Learned estimates of DFT results (not first-principles results):

Compound	Symmetry	Theory	Remark	Highest Γ-point phonon frequency [cm^-1]
Ba2SrAl2N4	C2/m	ML-r²SCAN+rVV10	without LO-TO splitting	736
tetragonal Sc2Ba3S6	I4/mmm, no. 139	ML-DFT-r2SCAN	without LO-TO splitting	393
rhombohedral CuAgY2O4	R-3m, no. 166	ML-DFT-r2SCAN	without LO-TO splitting	677
rhombohedral TiCd2F8	R3m, no. 160	ML-DFT-r2SCAN	without LO-TO splitting	646
rhombohedral AlGe8	R-3m, no. 166	ML-DFT-r2SCAN	without LO-TO splitting	338
CdSn2As2	P4/mmm	ML-r²SCAN+rVV10	without LO-TO splitting	173
monoclinic Mg2CN2Cl2	C2/m, no. 12	ML-DFT-r2SCAN	without LO-TO splitting	2177
monoclinic AuYS2	C2/c, no. 15	ML-r²SCAN+rVV10	without LO-TO splitting	366